# Surrogate-model predictions for materials that may not exist

tetragonal VNi3Pt4 (space group I4/mmm, tetragonal) was studied in ML-r²SCAN, where its heat of formation with spin-orbit effects included equals -0.30 eV atom⁻¹. orthorhombic TaMoSr6 (space group Pmm2, orthorhombic) was studied in ML-r²SCAN, where its heat of formation with spin-orbit effects included equals 0.16 eV atom⁻¹.